ML-DFT-r2SCAN gives Pb$_{2}$RhTaBa (Cm, monoclinic) a shear modulus G of 23.6 GPa.
ML-DFT-r2SCAN predicts that CaAl$_{10}$Ge$_{2}$Ir$_{5}$ (Cmcm, orthorhombic) has a shear modulus G of 74 GPa.
ML-DFT-r2SCAN gives Te$_{2}$S (P2$_{1}$/c, monoclinic) a shear modulus G of 7.6 GPa.
ML-DFT-r2SCAN predicts that Au$_{3}$Zr$_{7}$Hf$_{5}$C$_{9}$ (R3m, rhombohedral) has a shear modulus G of 103 GPa.
ML-DFT-r2SCAN predicts that P$_{2}$SeO$_{7}$ (Pa$\bar{3}$, cubic) has a shear modulus G of 27.3 GPa.
ML-r2SCAN+rVV10 gives Co$_{3}$La$_{4}$Tl (Imm2, orthorhombic) a shear modulus G of 13.6 GPa.
ML-DFT-r2SCAN predicts that SnZn$_{3}$K$_{2}$P$_{4}$ (Cm, monoclinic) has a shear modulus G of 27.1 GPa.
ML-DFT-r2SCAN gives Hg$_{2}$SrN$_{3}$O$_{3}$ (I$\bar{4}$m2, tetragonal) a shear modulus G of 8.8 GPa.
ML-DFT-r2SCAN predicts that SbB7O12 (P21/m) has a shear modulus G of 19.2 GPa.
ML-DFT-r2SCAN gives copper cobalt sulfide (CuCo$_{2}$S$_{4}$) (R3m, rhombohedral) a shear modulus G of 47.1 GPa.
ML-DFT-r2SCAN gives Ta$_{4}$Mn$_{3}$Nb$_{2}$Ge$_{2}$Au (P$\bar{3}$, trigonal) a shear modulus G of 101 GPa.
ML-r2SCAN+U+rVV10 gives V$_{2}$Sc$_{2}$LiHO$_{8}$F$_{2}$ (P$\bar{1}$, triclinic) a shear modulus G of 36.3 GPa.